| Formula | Symmetry | Case | Method | Remark | Result |
|---|---|---|---|---|---|
| BaGa₂Ge₂O₈ | P2₁/c | substitutional Co impurity at the Ga site (CoGa) | ML-HSE06 | further charges may be stable | (0/−1) level relative to the valence band maximum 3.13 eV |
| BaHf0.75Ti0.25O3/Ba0.5Pb0.5SnO3 on PrScO3(001) | - | - | an ML model of a dielectric-dependent hybrid + spin-orbit coupling | this method failed a lab check | valence band lineup (BaHf₀.₇₅Ti₀.₂₅O₃ measured from Ba₀.₅Pb₀.₅SnO₃) -0.21 eV |
| Ba2NiWO6 | Fm-3m | - | ML-HSE06 | without LO-TO splitting | highest Γ-point phonon frequency 834 cm⁻¹ |
| Y₄Ge₃O₁₂ | P2₁2₁2 | - | ML-GW (G0W0@r2SCAN) | - | predicted bandgap energy 6.35 eV |
| TaZnB (100) surface | Pmma | - | ML-r2SCAN | - | E_vac − EF 4.56 eV |
| a-Sr₀.₉Hf₀.₁O₁.₁/InP interface | - | - | ML-r2SCAN with hybrid band edges | a learned potential made the glass; this method failed a lab check | conduction band offset (barrier for electrons) 1.85 eV |
| ZnNi₂HgBF₁₁ | P6₃/mmc | - | ML-r2SCAN+U | - | predicted bandgap energy 3.07 eV |
| LaCu₂AlS₄ | I222 | - | ML-r2SCAN | - | predicted bandgap energy 0.63 eV |
| ZrIrZn | P63/mmc | - | ML-r2SCAN | - | predicted bandgap energy 0.00 eV |
| Gd₂Li₂Zn (001) surface | Immm | - | an ML model of the study of adsorption in HSE06 (starting from r2SCAN's structures) | - | ΔE_H* (HSE06) -0.75 eV |
| SrCaIr4 | F-43m | - | ML-r2SCAN | - | bulk modulus 170 GPa |
| 70TeO₂-30TiO₂ glass (mol%) | - | - | ML-r2SCAN+rVV10 | a learned potential made the glass | density ρ 5.11 g/cm³ |